Estimated by a model fitted to DFT

{"compound": "cubic PaAs(100) on top of trigonal La₂O₂S(01-11)", "method": "estimated r²SCAN+rVV10", "remark": "this method failed a lab check: work of separation", "W_sep [J m⁻²]": 1.51}
{"compound": "P4/mmm CoPt(101) on Fd-3m ZnGa2O4(110)", "method": "estimated r²SCAN+rVV10", "remark": "this method failed a lab check: work of separation", "W_sep [J m⁻²]": 1.18}
{"compound": "cubic ThTe(111) on top of cubic ZrN(100)", "method": "estimated r²SCAN+rVV10", "W_sep [J m⁻²]": 1.5}
{"compound": "tetragonal WSi₂(110) on top of cubic NdCd(100)", "method": "estimated r²SCAN+rVV10", "W_sep [J m⁻²]": 3.08}
{"compound": "Fm-3m CdO(100) on Pnma BaCO3(100)", "method": "estimated r²SCAN+rVV10", "W_sep [J m⁻²]": 0.58}
{"compound": "cubic Pt(111) on top of tetragonal Bi₂MgO₆(101)", "method": "estimated r²SCAN+rVV10", "remark": "this method failed a lab check: work of separation", "W_sep [J m⁻²]": 2.63}
{"compound": "hexagonal Pt₂Ge(10-10) on top of hexagonal V₂AlC(0001)", "method": "estimated r²SCAN+rVV10", "W_sep [J m⁻²]": 4.94}
{"compound": "cubic Al(100) on top of cubic NbRuSb(110)", "method": "estimated r²SCAN+rVV10", "remark": "this method failed a lab check: work of separation", "W_sep [J m⁻²]": 2.65}
{"compound": "Cu(001) on Al-ended Ti2AlC(0001) (211 MAX structure)", "method": "estimated r²SCAN+rVV10", "remark": "this method has passed no lab check, and failed one on pairs that react", "W_sep [J m⁻²]": 3.36}
{"compound": "F-43m BN(110) on P21/m ZrS3(001)", "method": "estimated r²SCAN+rVV10", "W_sep [J m⁻²]": 0.43}
{"compound": "cubic Nb(110) on top of orthorhombic Cu₃Sn(001)", "method": "estimated r²SCAN+rVV10", "W_sep [J m⁻²]": 3.1}
{"compound": "tetragonal CuAu(001) on top of tetragonal Gd₂BiO₂(101)", "method": "estimated r²SCAN+rVV10", "W_sep [J m⁻²]": 1.63}
{"compound": "orthorhombic YScO₃(001) on top of cubic Cu₃VSe₄(110)", "method": "estimated r²SCAN+rVV10", "W_sep [J m⁻²]": 0.96}
{"compound": "tetragonal Pt₂Si(101) on top of hexagonal RhTe(10-11)", "method": "estimated r²SCAN+rVV10", "W_sep [J m⁻²]": 2.43}
{"compound": "Pnma CoB(001) on P63/mmc LiNbO2(0001)", "method": "estimated r²SCAN+rVV10", "remark": "this method failed a lab check: work of separation", "W_sep [J m⁻²]": 1.38}
{"compound": "cubic HoAs(100) on top of cubic LiTl(110)", "method": "estimated r²SCAN+rVV10", "W_sep [J m⁻²]": 0.98}
{"compound": "cubic ScB₁₂(111) on top of tetragonal CoGa₃(111)", "method": "estimated r²SCAN+rVV10", "W_sep [J m⁻²]": 2.98}
{"compound": "cubic Xe(110) on top of cubic KBr(100)", "method": "estimated r²SCAN+rVV10", "W_sep [J m⁻²]": 0.11}
{"compound": "cubic NbRh₃(110) on top of tetragonal MoSi₂(110)", "method": "estimated r²SCAN+rVV10", "W_sep [J m⁻²]": 4.8}
{"compound": "TiN(001) coating on YPO₄(100)", "method": "estimated r²SCAN+rVV10", "remark": "this method failed a lab check: a work of adhesion's change between two substrates", "W_sep [J m⁻²]": 0.82}
{"compound": "Co(0001) coating on Zr-ended SrZrO₃(010)", "method": "estimated r²SCAN+rVV10", "remark": "this method failed a lab check: a work of adhesion's change between two substrates", "W_sep [J m⁻²]": 1.55}
{"compound": "rhombohedral Ba₃Nb₂O₈(01-12) on top of cubic Mg₂GeO₄(110)", "method": "estimated r²SCAN+rVV10", "W_sep [J m⁻²]": 2}
{"compound": "cubic Pt(110) on top of orthorhombic TiB(001)", "method": "estimated r²SCAN+rVV10", "W_sep [J m⁻²]": 5.65}
{"compound": "cubic Au(111) on top of hexagonal SrPd₅(10-10)", "method": "estimated r²SCAN+rVV10", "W_sep [J m⁻²]": 2.59}